Every entry in this file is a machine-learned estimate of what the listed functional would return, not a calculated or measured result. Some random noise has been added.

If estimated r2SCAN is used for an interface between a-HfO2 and Si (001) containing nitrogen at an interstitial site (remark: an idealized interface; a learned potential made the glass), the resulting bulk-to-interface transfer energy (dopant energy at the best interface site minus that in the semiconductor) is -1.09 eV.
The estimated r2SCAN functional places the segregation energy (energy change on moving the dopant from inside the semiconductor to its most stable interface site) for the Hf3Ge2 (U3Si2 type)/Si (001) interface with one nickel atom in an interstitial position (remark: an idealized interface) at -1.24 eV.
With estimated r2SCAN, the segregation energy (minimum dopant energy over interface sites minus its energy within the semiconductor) for one antimony atom in place of a host Ge atom at an interface site in the Y5Si3/Ge (001) stack (remark: an idealized interface) is -0.7 eV.
Property: interfacial segregation energy (energy at the preferred interface site, taking the semiconductor interior as zero); system: lithium at an interstitial site where Bi meets Ge (111) (remark: an idealized interface); estimated r2SCAN value: -0.52 eV.
Within the estimated r2SCAN approximation, the dopant segregation energy (positive if the dopant prefers the semiconductor interior to every interface site) for Ag3Sn on Si (001) with boron occupying one Si site at the interface (remark: an idealized interface) takes the value 0.0 eV.
Applied to one beryllium atom in place of a host Si atom at the Si (001) face beneath a layer of VRh (remark: an idealized interface), estimated r2SCAN gives the dopant segregation energy as about -2.1 eV.
The estimated r2SCAN dopant segregation energy (positive if the dopant prefers the semiconductor interior to every interface site) for platinum at an interstitial site placed at the MoSi2-on-Ge (110) interface (remark: an idealized interface) is about -1.8 eV.
Result for an interface between V3Sn and Si (110) containing substitutional boron (remark: an idealized interface), estimated r2SCAN level, segregation energy per dopant atom: about -0.95 eV.
We report the estimated r2SCAN segregation energy for one oxygen atom in an interstitial position at the interface that Si (111) forms with TiN (remark: an idealized interface) as -1.0 eV.
Based on estimated r2SCAN, the segregation energy for a single palladium interstitial at the boundary between Si (111) and a film of CoSi (remark: an idealized interface) is estimated at -1.8 eV.
For the minimum segregation energy (interface minus semiconductor interior, at the most favourable site) of interstitial tungsten at the plane of contact between ZrGe2 and Ge (001) (remark: an idealized interface), estimated r2SCAN yields -4.14 eV.
For the ZrPt3/Si (111) interface with an extra tungsten atom between lattice sites (remark: an idealized interface), we find the estimated r2SCAN energy of segregation (dopant at the optimal interface site minus dopant in the semiconductor) to be -1.93 eV.
[estimated r2SCAN] The interfacial dopant segregation energy for one boron atom in place of a host Si atom at the interface of Hf3Si2 (U3Si2 type) on Si (111) (remark: an idealized interface) is about -0.9 eV.
With estimated r2SCAN, the interface segregation energy (lowest-energy interface site minus semiconductor bulk site) for the chlorine interstitial at the boundary between Ge (001) and a film of Ni3Ge (remark: an idealized interface) is -2.5 eV.
For the nitrogen-on-Ge substitution located at the Ge (001)/Pt3Si boundary (remark: an idealized interface), the segregation energy (negative when the best interface site is more stable than a site inside the semiconductor) at the estimated r2SCAN level of theory is -1.07 eV.
For a system consisting of an extra chlorine atom between lattice sites at the Ge (111) face beneath a layer of Nb5Si3 (relaxed from COD 1528784) (remark: an idealized interface), the estimated r2SCAN dopant segregation energy (positive if the dopant prefers the semiconductor interior to every interface site) is about -2.68 eV.
